Estimated by a model fitted to DFT

According to ML-hybrid DFT (HSE06), Be on In's site next to Ni on In's site in bixbyite In2O3 (Ia-3) (remark: shallow levels aren't counted) has a donor level (+1/0) above Ev of 0.98 eV.
According to ML-predicted hybrid DFT (HSE06), lanthanum on the zirconium site complexed with arsenic on the oxygen site in HfZrO₄ (Pc) (ordered alloy structure) (remark: shallow levels aren't counted) has a transition level (+2/0) above Ev of 2.35 eV.
At the ML-predicted hybrid DFT (HSE06) level, palladium on the germanium site complexed with arsenic on the silicon site in zinc-blende SiGe (ordered alloy structure) (remark: shallow levels aren't counted) shows an acceptor level (0/−1) above Ev of 0.65 eV.
According to estimated hybrid DFT (HSE06), Be on In's site next to a vacancy of Ga in InGaZnO4 (P2/m) (an ordered alloy) (remark: shallow levels aren't counted) has a donor level (+1/0) above Ev of 0.6 eV.